Estimated by a model fitted to DFT

Within estimated r2SCAN+rVV10, a Pd3S(110) [Cmcm]/Ni2In3(01-11) [P-3m1] stack is found to have a work of separation (WoS) of 2.83 J/m2.